# Estimates from a network trained on simulations for materials that may not exist (not first-principles results)

the (21-30) HfReTi4 surface [P-3m1] was studied in ML-r2SCAN, where its r²SCAN adsorption energy of F equals -2.98 eV.